Throughout this document, values are a machine-learned model's estimates of what the named functional would produce, not calculations or measurements. Some random noise has been added.

Q: What is the estimated HSE06 pair binding energy (energy of the isolated neutral defects minus that of the neutral pair) for O substituting for Ge next to H at a site normally held by Ge in germanium? A: 1.9 eV.
The estimated HSE06 value of the neutral binding energy (referenced to the two isolated neutral defects, positive if pairing is favoured) for a single Na interstitial in the first coordination shell of Li at a site normally held by Ge in SiGe (F-43m) is 2.0 eV.
This section concerns vanadium occupying one Ge site next to the Ni interstitial in germanium (remark: all defects neutral), whose pairwise binding energy in estimated HSE06 is 0.7 eV.
Estimated HSE06 | a single vacancy paired with Cu on the Si sublattice at nearest-neighbour distance in silicon | pair stabilization energy (energy saved by combining two neutral defects into a neutral complex) | 1.9 eV
[estimated HSE06] The defect binding energy (pair and separate parts all uncharged, positive means bound) for SiGe, ordered as zinc blende (the real alloy is random) containing Al on the Ge sublattice and an interstitial Zn atom as nearest neighbours is about 1.6 eV.
Estimated HSE06 | the SiAs3V complex in Ge | vacancy-dopant cluster binding energy (amount by which the neutral cluster lies below all its isolated neutral parts) | 4.63 eV
